Predictions of a model fitted to DFT for possibly hypothetical materials:

[ML-r²SCAN] Sr2Zr7O16 [R-3]: bandgap (r2SCAN, SOC not included) = 4.5 eV
[ML-r2SCAN+rVV10] BiSr3P2 [P-3m1]: volume-specific absorption cross-section σ_abs/V of a small sphere in H₂O (400–700 nm) = 14 μm²/μm³
[ML-r2SCAN+rVV10] ScTeCl [Pnma]: average phonon frequency ⟨ω⟩ = 157 cm⁻¹
[ML-r²SCAN] Sn2Ru3Nb2 [R3m]: VB1–VB2 splitting = 0.01 eV
[ML-r²SCAN] Au4Cu2Y [I4/mmm]: ħω_p (intraband, unscreened) = 5.2 eV
[ML-r2SCAN+rVV10 and r2SCAN] Ba2TeO [R3m]: max. energy harvesting FoM = 2.9 GPa
[ML-r²SCAN] Al4Pt3RhBa2 [P-4m2]: interband contribution to ε2 at 5 eV = 5.0
[ML-r2SCAN+rVV10] rhombohedral NaInS2(10-14) covered by γ′-Cu3Al(100): interfacial dipole = 1.2 eV
[ML-r²SCAN] IrZr2CaO8 [Cmmm]: ΔEf with SOC = -2.6 eV/atom
[ML-r²SCAN] GaCr2TiC2 [P6_3/mmc]: ρλ along the most favorable axis = 19 ×10⁻¹⁶ Ω m²
[ML-r²SCAN] ordered Mg0.5Zn0.5Se [Pnma]: conduction-band polaron mass = 0.22 mₑ
[ML-r²SCAN] AlPdTi [P6_3/mmc]: ρλ along the most favorable axis = 13 ×10⁻¹⁶ Ω m²
[ML-r2SCAN and HSE06] Si5V2O12 [C2/m]: total infrared intensity = 14233 km/mol
[ML-HSE] Mn6O7 [P1]: ρ_calc = 5.2 g/cm3
[ML-r2SCAN+rVV10] I-42d ZnCN2(110) on Ia-3 Gd2O3(110): interfacial dipole = 2.2 eV
[ML-r2SCAN+rVV10] SmAsTe [Pnma]: Poisson coefficient = 0.23
[ML-HSE] CuCd2GaS4 [I-42m]: predicted direct band gap with SOC = 1.8 eV
[ML-r2SCAN+rVV10] Pr3PSb2 [P-3m1]: reflectance at 550 nm = 35 %
[ML-r2SCAN+rVV10] Bi2Sn6CaAs4S16 [Cmc2_1]: elastic modulus = 37 GPa
[ML-r²SCAN] SrCoSiBPt2 [I-42m]: elastic modulus = 168 GPa
[ML-r2SCAN with HSE06 band edges] ScCu/AlSb(001) (remark: this method failed a lab check): φBp = 0.9 eV
[ML-r2SCAN + spin-orbit coupling] Cs4InCuO2S [P4/mmm]: CB spin-splitting coefficient α = 0.000 eV Å
[ML-r²SCAN] MoTcGaZr [P4/mmm]: total DOS at the Fermi energy = 0.60 per eV per atom
[ML-r2SCAN with HSE06 band edges] dimagnesium silicide [Fm-3m], Al on the Si site (Al(Si)), in the growth that favours it most (remark: further charges may be stable): defect formation energy of the 0 charge state for EF at the valence band edge = 1.2 eV
[ML-DD-RSH-CAM] CaSeO4 [Cmcm], interstitial O (remark: further charges may be stable): donor level (+/0) below Ec = 4.9 eV
[ML-r2SCAN shifted to the HSE06 gap] Sr3C3Te [P-6m2]: Δn(λ → ∞) = 0.4
[ML-r2SCAN + spin-orbit coupling] U2ZnBaO8 [R-3m]: valence-band spin-splitting energy = 0.0 meV
[ML-HSE] Pd4SbF5 [C2/m]: predicted Eg^SOC = 0.4 eV
[ML-r2SCAN shifted to the HSE06 gap] RbNa3Cu2As2 [Pm]: Δn at 589 nm = 1.5
[ML-r²SCAN] FeTlSe3 [P2_1]: bandgap (r2SCAN, SOC not included) = 0.7 eV
[ML-r2SCAN + spin-orbit coupling] C24H18NCo2KO8 [P-1]: r2SCAN band gap with spin-orbit coupling = 1.8 eV
[ML-r2SCAN+U] MoVO5F [P31m], at 300 K: median phonon scattering time for heat-carrying modes = 2.9 ps